{"compound": "interface of Ga0.125In0.875As with In0.75Ga0.25As0.5625P0.4375 on InP(001)", "method": "ML-HSE06 + spin-orbit coupling", "remark": "this method failed a lab check", "valence band step from the second layer to the first layer [eV]": 0.3}
{"compound": "interface of Ga0.3125In0.6875As with In0.1875Ga0.8125As0.5Sb0.5 on Ge(001)", "method": "ML-HSE06 + spin-orbit coupling", "remark": "this method failed a lab check", "valence band step from the second layer to the first layer [eV]": -0.5}
{"compound": "interface of Ga0.625Al0.375N with Al0.6875In0.3125N on GaN(0001)", "method": "ML-HSE06 + spin-orbit coupling", "remark": "this method failed a lab check", "valence band step from the second layer to the first layer [eV]": -0.2}
{"compound": "interface of Cd0.9375Hg0.0625S with Al0.375Ga0.625As0.5625Sb0.4375 on Hg0.0625Cd0.9375S(001)", "method": "ML-HSE06 + spin-orbit coupling", "remark": "this method failed a lab check", "valence band step from the second layer to the first layer [eV]": -1.5}
{"compound": "interface of Ga0.375Al0.625As with AlSb0.625P0.375 on InP(001)", "method": "ML-HSE06 + spin-orbit coupling", "remark": "this method failed a lab check", "valence band step from the second layer to the first layer [eV]": -0.2}
{"compound": "In0.5625Al0.3125Ga0.125As/In0.3125Al0.375Ga0.3125As on InP(001)", "method": "ML-HSE06 + spin-orbit coupling", "remark": "this method failed a lab check", "valence band step from the second layer to the first layer [eV]": 0.0}
{"compound": "interface of In0.125Al0.0625Ga0.8125As with GaP0.6875As0.3125 on GaP(001)", "method": "ML-HSE06 + spin-orbit coupling", "remark": "this method failed a lab check", "valence band step from the second layer to the first layer [eV]": 0.5}
{"compound": "interface of Ga0.1875Al0.8125P with GaP0.875As0.125 on Al0.0625Ga0.9375As(001)", "method": "ML-HSE06 + spin-orbit coupling", "remark": "this method failed a lab check", "valence band step from the second layer to the first layer [eV]": -0.5}
{"compound": "interface of Ga0.4375In0.5625As with In0.1875Al0.75Ga0.0625As0.6875Sb0.3125 on In0.375Al0.625As(001)", "method": "ML-HSE06 + spin-orbit coupling", "remark": "this method failed a lab check", "valence band step from the second layer to the first layer [eV]": 0.0}
{"compound": "interface of Zn0.375Mg0.625Se0.375Te0.625 with Mg0.25Cd0.75Se on InAs(110)", "method": "ML-HSE06 + spin-orbit coupling", "remark": "this method failed a lab check", "valence band step from the second layer to the first layer [eV]": 0.4}
{"compound": "In0.5Ga0.5As0.9375P0.0625/In0.6875Ga0.3125As0.6875Sb0.3125 on In0.5625Ga0.4375As(110)", "method": "ML-HSE06 + spin-orbit coupling", "remark": "this method failed a lab check", "valence band step from the second layer to the first layer [eV]": -0.5}
{"compound": "Ge/Si0.8125Ge0.1875 on Si0.5Ge0.5(001)", "method": "ML-HSE06 + spin-orbit coupling", "remark": "this method failed a lab check", "valence band step from the second layer to the first layer [eV]": 0.7}